non-crystalline Te<sub>27.4</sub>Bi<sub>3</sub>Zr<sub>1.7</sub>Hf<sub>1.7</sub>O<sub>66.2</sub>
functional: ML-r²SCAN+rVV10
remark: a learned potential made the glass
E<sub>form</sub>: -1.4 eV atom⁻¹

cubic Fr<sub>2</sub>MgFe(CN)<sub>6</sub> (Fm-3m)
functional: ML-DFT (r2SCAN)
m<sub>e</sub>*: 3 m_0